A fitted model's guesses for real and hypothetical materials

When LaPO$_4$(010) (monazite structure) covered by Hf(0001) is calculated with ML-r2SCAN+rVV10 with HSE06 band edges, the φ$_{Bn}$ is 2.64 eV.

We ran ML-r2SCAN on SrTiTeO6 (P-31c) and found that its B$_0$ is 105 GPa.